Learned estimates of DFT results for possibly hypothetical materials (not simulated directly):

With ML-DD-RSH-CAM, we obtain for Li replacing Sr in B1 O3 P1 Sr3 (space group P6_3/mmc) (remark: further charges may be stable) an E(0/−1) - E_VBM of 0.89 eV.
With ML-r2SCAN, we obtain for Zn6Rh5Cu intermetallic (space group Immm) a free-carrier plasma frequency of 5.23 eV.